A fitted model's guesses (not simulated directly)

We ran ML-r2SCAN on Y3P [P-3m1] and found that its cohesive energy is 4.82 eV/atom.
We ran ML-r2SCAN+rVV10 on HfMnIn [P4/nmm] and found that its cohesive energy is 4.44 eV/atom.
When Pu2Cu2Sn [P4/mbm] is calculated with ML-r2SCAN, the cohesive energy is 3.84 eV/atom.
We ran ML-r2SCAN on Na3In(PO4)2 [C2/m] and found that its cohesive energy is 4.89 eV/atom.
When Zn3CdTi4O12 [Im-3] is calculated with ML-r2SCAN, the cohesive energy is 5.47 eV/atom.
When CsRb3Fe16O40 [P222] is calculated with ML-r2SCAN, the cohesive energy is 4.54 eV/atom.
When CoRhBi3 [Cmmm] is calculated with ML-r2SCAN, the cohesive energy is 3.39 eV/atom.
We ran ML-r2SCAN+rVV10 on C17H11FO [P-1] and found that its cohesive energy is 5.43 eV/atom.
We ran ML-r2SCAN on ordered Sn1.75Ge0.25O [P-4] and found that its cohesive energy is 4.00 eV/atom.
When copper zirconate [P-1] is calculated with ML-r2SCAN, the cohesive energy is 6.10 eV/atom.
We ran ML-r2SCAN+rVV10 on CaAu2SnS4 [I222] and found that its cohesive energy is 3.94 eV/atom.
When Sc20Cr3Si2P5S10 [P-4m2] is calculated with ML-r2SCAN+rVV10, the cohesive energy is 5.48 eV/atom.
When La3Hf2As4 [P21/c] is calculated with ML-r2SCAN, the cohesive energy is 5.37 eV/atom.
We ran ML-r2SCAN on BaPtInSn2 [Imm2] and found that its cohesive energy is 4.05 eV/atom.
We ran ML-r2SCAN on ordered SrSn1.5Ge0.5 [Imm2] and found that its cohesive energy is 3.35 eV/atom.
When Zr6C5O [C2/m] is calculated with ML-r2SCAN, the cohesive energy is 7.64 eV/atom.
When BaTa10W12As4 [P4/mmm] is calculated with ML-r2SCAN+rVV10, the cohesive energy is 7.53 eV/atom.
We ran ML-r2SCAN on AgZnH6 [P-1] and found that its cohesive energy is 2.11 eV/atom.
When NiAuGa3 [P3m1] is calculated with ML-r2SCAN+rVV10, the cohesive energy is 3.79 eV/atom.
When Hg3Cr4S [R-3m] is calculated with ML-r2SCAN+rVV10, the cohesive energy is 2.54 eV/atom.
We ran ML-r2SCAN+rVV10 on C7H5Cl6OSb [P21/m] and found that its cohesive energy is 4.33 eV/atom.
We ran ML-r2SCAN on Ba3O2(AsO4) [Cmc21] and found that its cohesive energy is 4.98 eV/atom.
When Ti3Ni2Zn9 [Immm] is calculated with ML-r2SCAN, the cohesive energy is 2.88 eV/atom.
We ran ML-r2SCAN+rVV10 on SnSiOF6 [Cc] and found that its cohesive energy is 4.78 eV/atom.
When EuAgNi3Se5 [P-6m2] is calculated with ML-r2SCAN, the cohesive energy is 3.82 eV/atom.
When TeOF2 [Pca21] is calculated with ML-r2SCAN+rVV10, the cohesive energy is 3.59 eV/atom.
When ZnCd3Cl8 [R-3m] is calculated with ML-r2SCAN+rVV10, the cohesive energy is 2.77 eV/atom.
When Na6Hf2O7 [P-1] is calculated with ML-r2SCAN+rVV10, the cohesive energy is 5.23 eV/atom.
When Cu2La [P42/mnm] is calculated with ML-r2SCAN, the cohesive energy is 4.08 eV/atom.
We ran ML-r2SCAN+rVV10 on LiHgTe2 [R-3m] and found that its cohesive energy is 2.26 eV/atom.
We ran ML-r2SCAN+rVV10 on Sb2SeCl [R-3m] and found that its cohesive energy is 2.80 eV/atom.
When PtGa2SiS6 [Pmn21] is calculated with ML-r2SCAN+rVV10, the cohesive energy is 4.22 eV/atom.